Surrogate-model predictions

Compound, Space group, System, Method, Remark, Result
Si2N2O (disilicon dinitride oxide), Cmc21, pair made of Zr on the Si site and Cu at an interstitial site, ML-estimated hybrid DFT (HSE06), -, "binding energy ((Zr_Si-Cu_i)^{••} from Zr_Si^{×} + Cu_i^{••}, isolated defects minus complex) 0.4 eV"
wurtzite BeO, P63mc, In on Be's site next to a vacancy of Be, ML-estimated hybrid DFT (HSE06), -, "binding energy (p-type limit, E_F = E_v, isolated defects minus complex) 0.14 eV"
HfSiO4 (hafnium(IV) silicate), I41/amd, pair made of La on the Si site and Mo on the Hf site, estimated hybrid DFT (HSE06), -, "binding energy ((La_Si-Mo_Hf)′′ from La_Si′ + Mo_Hf′, isolated defects minus complex) 0.15 eV"
monoclinic zirconium(IV) oxide, -, pair made of Ba on the Zr site and C on the O site, ML-estimated hybrid DFT (HSE06), shallow levels aren't counted, (+2/-1) transition level above the valence band 3.34 eV
diamond-cubic Ge, Fd-3m, Nb on Ge's site next to interstitial O, ML-predicted hybrid DFT (HSE06), -, "binding energy ((Nb_Ge-O_i)^{•} from Nb_Ge^{•} + O_i^{×}, isolated defects minus complex) 0.52 eV"
θ-Al2O3, C2/m, S on O's site next to a vacancy of Al, ML-estimated hybrid DFT (HSE06), shallow levels aren't counted, (+3/+2) triple donor level above the valence band 1.6 eV
bixbyite diindium trioxide, -, pair made of S on the O site and the O self-interstitial, ML-hybrid DFT (HSE06), -, "binding energy (E_F = E_v + E_g/2, isolated defects minus complex) 1.98 eV"
zinc-blende gallium(III) antimonide, F-43m, "W diffusing interstitially, q = +2", ML-estimated hybrid DFT (HSE06), -, migration barrier 1.09 eV
wurtzite gallium mononitride, -, pair made of Ag on the Ga site and Mg on the Ga site, surrogate hybrid DFT (HSE06), -, "binding energy ((Ag_Ga-Mg_Ga)′ from Ag_Ga^{×} + Mg_Ga′, isolated defects minus complex) 0.17 eV"
A-lanthanum sesquioxide, -, pair made of C on the O site and Y on the La site, ML-predicted hybrid DFT (HSE06), shallow levels aren't counted, (-1/-2) double acceptor level above the valence band 3.65 eV
wurtzite zinc monoxide, P63mc, pair made of P on the Zn site and Na at an interstitial site, ML-hybrid DFT (HSE06), -, "binding energy ((P_Zn-Na_i)^{••} from P_Zn^{•} + Na_i^{•}, isolated defects minus complex) -0.33 eV"
C, Fd-3m, Mg on C's site next to interstitial F, ML-estimated hybrid DFT (HSE06), -, "binding energy ((Mg_C-F_i)^{•} from Mg_C^{•} + F_i′ + h⁺, isolated defects minus complex) 3.48 eV"
Cu2O (red copper oxide), Pn-3m, pair made of As on the O site and S on the O site, ML-estimated hybrid DFT (HSE06), -, "binding energy (neutral defects, isolated defects minus complex) 0.29 eV"
diamond-cubic elemental silicon, Fd-3m, "diffusion of Si-site Ru via Si vacancies, q = +1", surrogate hybrid DFT (HSE06), -, migration barrier 1.78 eV
alpha-quartz germanium(IV) oxide, -, pair made of Cu on the Ge site and a Ge vacancy, surrogate hybrid DFT (HSE06), -, "binding energy ((Cu_Ge-V_Ge)′′ from Cu_Ge′′ + V_Ge^{×}, isolated defects minus complex) 1.77 eV"
alpha-tin(II) oxide, P4/nmm, pair made of Y on the Sn site and Cr at an interstitial site, ML-hybrid DFT (HSE06), -, "binding energy (E_F = E_v + E_g/2, isolated defects minus complex) -0.2 eV"
monoclinic HfO2, P21/c, Ag on Hf's site next to interstitial Li, ML-estimated hybrid DFT (HSE06), -, "binding energy ((Ag_Hf-Li_i)^{×} from Ag_Hf′ + Li_i^{•}, isolated defects minus complex) 0.95 eV"
hexagonal boron nitride, -, pair made of a B antisite on the N site and Mn on the B site, ML-estimated hybrid DFT (HSE06), -, "binding energy ((B_N-Mn_B)′′ from B_N′ + Mn_B′, isolated defects minus complex) 0.63 eV"
CuAu-type GaInAs2, -, "pair made of Mg on the Ga site and Se on the As site, chemically ordered alloy", ML-estimated hybrid DFT (HSE06), -, "binding energy ((Mg_Ga-Se_As)^{×} from Mg_Ga′ + Se_As^{•}, isolated defects minus complex) 0.61 eV"
3C-carborundum, F-43m, "Bi diffusing interstitially, q = +1", surrogate DFT (r2SCAN), -, migration barrier 2.21 eV
zinc-blende ZnS, F-43m, "Pt diffusing interstitially, q = +2", estimated DFT (r2SCAN), -, migration barrier 0.93 eV
fluorite-type calcium difluoride, Fm-3m, "Co diffusing interstitially, q = +3", ML-hybrid DFT (HSE06), -, migration barrier 2.56 eV
wurtzite aluminium nitride, P63mc, "Cr diffusing interstitially, q = +1", ML-estimated DFT (r2SCAN), -, migration barrier 2.04 eV
α-quartz SiO2, P3221, Ca on Si's site next to Y on Si's site, ML-predicted hybrid DFT (HSE06), shallow levels aren't counted, (-1/-2) double acceptor level above the valence band 3.94 eV
zircon (ZrSiO4), -, pair made of Ga on the Si site and Be at an interstitial site, estimated hybrid DFT (HSE06), -, "binding energy (E_F = E_v + E_g/2, isolated defects minus complex) 1.2 eV"
β-trisilicon tetranitride, -, pair made of Sr on the Si site and C at an interstitial site, surrogate hybrid DFT (HSE06), shallow levels aren't counted, (-2/-4) transition level above the valence band 4.9 eV
rutile SnO2, P42/mnm, Ag on Sn's site next to interstitial K, estimated hybrid DFT (HSE06), -, "binding energy ((Ag_Sn-K_i)′ from Ag_Sn′′ + K_i^{•}, isolated defects minus complex) 1.37 eV"
C-type yttrium sesquioxide, -, pair made of Ge on the Y site and Sr on the Y site, ML-hybrid DFT (HSE06), -, "binding energy (n-type limit, E_F = E_c, isolated defects minus complex) -0.69 eV"
periclase (magnesium monoxide), -, pair made of Ga on the Mg site and C at an interstitial site, surrogate hybrid DFT (HSE06), shallow levels aren't counted, (+2/+1) double donor level below the conduction band 3.77 eV
bulk 2H-moly disulfide, P63/mmc, "Ta diffusing interstitially, q = +1", ML-estimated DFT (r2SCAN), -, migration barrier 1.49 eV
β-gallium sesquioxide, C2/m, pair made of Li on the Ga site and Cr at an interstitial site, estimated hybrid DFT (HSE06), shallow levels aren't counted, (0/-1) acceptor level below the conduction band 0.26 eV
zinc-blende ZnSe, F-43m, Al on Zn's site next to interstitial Mn, surrogate hybrid DFT (HSE06), shallow levels aren't counted, (+3/+2) triple donor level above the valence band 0.19 eV